compound & space group & system & method & phonon thermal conductivity parallel to c [W m-1 K-1] \\
\hline
BaSn2F11 & P2/c & at 300 K & ML-r²SCAN & 0.8 \\
TaNbVCoSn3O11 & #19 & at T = 300 K & ML-r2SCAN+U & 1.3 \\
Mg3Rh3O8 & #12 & at T = 300 K & ML-r2SCAN+U & 26 \\
Na4Mn8Ge7O18 & #62 & at T = 300 K & ML-r2SCAN+U & 2.1 \\